Formula & Space group & Theory & Elastic constant C44 [GPa] \\
\hline
Ca7Ni13Si6Th3 & P-3c1, no. 165 & ML-r²SCAN & 33.2 \\
AlBaTi2 & R-3m, no. 166 & ML-r²SCAN & 19.8 \\
La3Sm3AlRh3 & C2/m & ML-r²SCAN & 22.9 \\
Sc32Zn7Ga8Ni16Au & C222 & ML-r²SCAN & 49.6 \\
NbO3Y & P-1, no. 2 & ML-r²SCAN & 72.0 \\
PmSi6Zr & P4/mmm, no. 123 & ML-r²SCAN & 66.4 \\
CdK3Mn4O10 & Pm, no. 6 & ML-r²SCAN+U & 23.1 \\
GeIn2Ni3Si6Sr6 & Fm-3, no. 202 & ML-r²SCAN & 36.1 \\